Estimates, from a fitted model

Columns: ML-estimated linear thermal expansion coefficient [10⁻⁶/K]; ML-estimated rigidity modulus [GPa]
rhombohedral Mg2 N3 Ta5 (R3̄m): 7.4 115
C1 In1 Mn2: 13 61
Lu1 N1 O3: 16 29.4
Cu1 O18 Si4 Y6: 5.6 64
FeSi₁.₈Ge₀.₂: 9 120
Ir₃Si₁.₉₆Sb₀.₀₄: 9 102
Ti0.004Al1.996GeO5: 7.1 93
orthorhombic As1 Hg1 (Pbca): 16 20.0
O1 Ru6: 7.2 145
Mn(RuO2)2: 6.6 50
Mn5 O11 Ti3: 9 55
K2Ni3Te4: 27 10.6
Cr1 Fe1 Ni1 V1: 13 82
CrGe2: 18 85
Ba1 I1 O2 Sb1: 18 17.4
K1 O2 Y1: 14 55
Ni₀.₁Zn₀.₉O: 5.6 45.5
orthorhombic Al₁.₉₇₇Fe₀.₀₀₈₄Ni₀.₀₁₉₆Sn₀.₉₉₅S₅ (Pnma): 11 27.8
monoclinic Ge2 O7 Sc2 (C2/c): 3.8 64
Ag2 Cs1 O4 P1: 17 15.2
cubic Ir₀.₈₂Rh₀.₁₈ (Fm3̄m): 6.8 208
Li0.97S0.03: 44 4.33
Ga₀.₆Sm₀.₄N: 6.9 78
PrEu2ClO4: 11 43.5
Ga₀.₆Al₁.₄O₃: 6.7 126
Bi3 Er1 O10 Sr4: 12 34.0
Gd₁.₆₄Ho₀.₃₆O₃: 9 62
PH₆C₄IN₂F₆: 30 4.74
NdTaSe4: 12 24.0
B2 O11 Te4: 16 25.0
ZnAgSb: 20 19.2
Mo₀.₆V₀.₄: 7.1 87